| compound | symmetry | functional | valence spin splitting coefficient α [eV Å] |
|---|---|---|---|
| LaMn₂SbBr₂O₈ | R3c | ML-r²SCAN with spin–orbit coupling | 0.0778 |
| C₂H₅N₅ | P2₁/c | ML-r²SCAN with spin–orbit coupling | 0.0000 |
| P₆O₁₃ | C222₁ | ML-r²SCAN with spin–orbit coupling | 0.0547 |
| K₃Rb₃Ba₂Cd₄Bi₆ | P3 | ML-r²SCAN with spin–orbit coupling | 0.5807 |
| LaY3Si2S9 | Pnnm | ML-r²SCAN with spin–orbit coupling | 0.0000 |
| Bi₃MoO₆Cl₃ | C2/m | ML-r²SCAN with spin–orbit coupling | 0.0000 |
| silver lutetium telluride (AgLuTe₂) | P4̄m2 | ML-r²SCAN with spin–orbit coupling | 0.2251 |
| Sr₄Nb₄Al₃GaO₂₀ | C2 | ML-r²SCAN with spin–orbit coupling | 0.0799 |
| K₂AgSbS₄ | Pnn2 | ML-r²SCAN with spin–orbit coupling | 0.0654 |
| C₈H₁₄Cl₂Cu₂N₄Se₂ | P2₁/c | ML-r²SCAN with spin–orbit coupling | 0.0000 |
| Ba₂Cd₄Ge₃Br₁₈ | P1̄ | ML-r²SCAN with spin–orbit coupling | 0.0000 |
| PbHP | P2₁/c | ML-r²SCAN with spin–orbit coupling | 0.0000 |
| cesium perchlorate | Pnma | ML-r²SCAN with spin–orbit coupling | 0.0000 |
| CaSO₂ | R3̄m | ML-r²SCAN with spin–orbit coupling | 0.0000 |
| BiGaIn2S6 | C2/c | ML-r²SCAN with spin–orbit coupling | 0.0000 |
| Rb₂H₂As₂O₇ | C2/c | ML-r²SCAN with spin–orbit coupling | 0.0000 |